{"compound": "PtSeS", "space_group": "P3m1", "method": "ML-r²SCAN+rVV10", "B0 [GPa]": 53}